# Output of a DFT surrogate for possibly hypothetical materials (not simulated directly)

formula	space group	system	functional	remark	result
ZrSnO3 (0001) surface	R3m, no. 160	-	an ML model of the study of adsorption in HSE06 (starting from r2SCAN's structures)	-	H adsorption energy (HSE06) 0.61 eV
Ta14HfRu	Cmmm, no. 65	-	ML-r²SCAN	-	bulk elastic modulus 200 GPa
U3P3SClO14F7	Pmmn	-	ML-HSE06	-	predicted E_gap 3.47 eV
Ba6AgO2	C2/c, no. 15	-	ML-r²SCAN	-	predicted E_gap 0.00 eV
Ga0.375Al0.625N/Ga0.625In0.375N heterostructure on GaN(0001)	-	-	ML-HSE06 + spin-orbit coupling	this method failed a lab check	valence band offset of the first layer with respect to the second layer -0.77 eV
RbNaGdTaTe5	P4/nmm, no. 129	V_Gd^{×}, Gd-rich	ML-r²SCAN	-	energy of formation 5.47 eV
hexagonal AgCoO2(0001) covered by orthorhombic MoO3(100)	-	-	ML-r2SCAN+rVV10 with HSE06 band edges	-	valence band offset of the film with respect to the substrate -1.50 eV
In2SiSe	I-42d, no. 122	Si_Se	ML-r2SCAN+rVV10 with HSE06 band edges	further charges may be stable	(0/−1) CTL above the VBM 0.23 eV
LaBiCu2O2Se2	P4mm, no. 99	F_Se	ML-HSE06	further charges may be stable	(+1/0) CTL above the VBM 1.00 eV
amorphous Si50Al29Ti21 oxide	-	-	ML-r2SCAN+rVV10	a learned potential made the glass	gravimetric density 2.69 g/cm^3
NbIr2Ge	P4/mmm, no. 123	-	ML-r²SCAN	-	bulk elastic modulus 266 GPa
CdMnSe2	I-42d, no. 122	Cd vacancy diffusion, ion charge: 2, path: the easiest	ML-HSE06 on a learned potential's paths	-	migration energy 0.80 eV
WGe2/6H-SiC(0001) metal-semiconductor junction	-	-	ML-r²SCAN	-	interfacial energy γ 2.06 J/m^2
BaPdP2O7	Imma, no. 74	-	ML-HSE06	-	predicted E_gap 2.40 eV
NaLa2TcSe6	P21/c, no. 14	-	ML-r²SCAN	-	shear modulus 21.8 GPa
β-Al0.75In0.5Ga0.75O3/β-Al0.75In0.25GaO3 on β-AlIn0.25Ga0.75O3(−201)	-	-	an ML model of a dielectric-dependent hybrid + spin-orbit coupling	this method failed a lab check	conduction band offset of the second layer with respect to the first layer 0.33 eV
BiNbO4	C2/c	(001) surface, from the bulk band edges	ML-r²SCAN	-	ionization energy 6.94 eV
a-(Al2O3)0.37(SiO2)0.37(SrO)0.26	-	-	ML-r2SCAN+rVV10	a learned potential made the glass	elastic modulus 87 GPa
LiRhV4O12	C2/c, no. 15	-	ML-HSE06	-	predicted E_gap 2.37 eV
Tl2SH4 (100) surface	P4/mmm, no. 123	-	ML-r²SCAN	-	surface energy 0.11 J/m^2
C11H6Br2FO	P-1	-	ML-HSE06	-	predicted E_gap 3.12 eV
1L GeSe on a Ni(111) electrode	-	-	ML-r2SCAN+rVV10 with HSE06 band edges	this method failed a lab check	Φ_Bn 0.88 eV
Hg0.0625Zn0.125Cd0.8125S0.5Se0.1875Te0.3125/AlSb0.6875As0.3125 heterostructure on InP(001)	-	-	ML-HSE06 + spin-orbit coupling	this method failed a lab check	valence band offset of the first layer with respect to the second layer -0.76 eV
cubic Li2Te(111) with a hexagonal Hf(0001) overlayer	-	-	ML-r2SCAN+rVV10 with HSE06 band edges	this method failed a lab check	Φ_Bn 0.57 eV